crystal & symmetry & case & functional & remark & result \\
\hline
amorphous Si48Sr37Ta15 oxide & - & - & ML-DFT-r2SCAN & a learned potential made the glass & formation energy -3.1 eV/atom \\
GdPdIn2 & Cmcm & - & ML-DFT-r2SCAN & - & predicted E_gap 0.0 eV \\
glassy cobalt-germanium (79 at.% Co and 21 at.% Ge) & - & - & ML-DFT-r2SCAN & a learned potential made the glass & static dielectric constant 15 \\
orthorhombic Mn2Li4O5 & Fddd, orthorhombic & - & ML-DFT-HSE06 & - & predicted E_gap 3.8 eV \\
SrTi0.75Ru0.25O3–KNbO3 heterointerface grown on NaNbO3(001) & - & - & an ML model of a dielectric-dependent hybrid+SOC & this method failed a lab check & ΔEc (KNbO3 relative to SrTi0.75Ru0.25O3) -0.8 eV \\
TiO2(110) [P42/mnm] covered by orthorhombic La3TaO7(110) & - & - & ML-r2SCAN+rVV10 with HSE06 band edges & - & ΔEv (La3TaO7 relative to TiO2) 0.7 eV \\
amorphous Al52Si31Ta17 oxide & - & - & ML-DFT-r2SCAN & a learned potential made the glass & formation energy -3.0 eV/atom \\
monoclinic LaBiS3 & P21/m, monoclinic & (10-2) face, from the bulk band edges & ML-r2SCAN+rVV10 & - & valence band maximum below the vacuum level 5.7 eV \\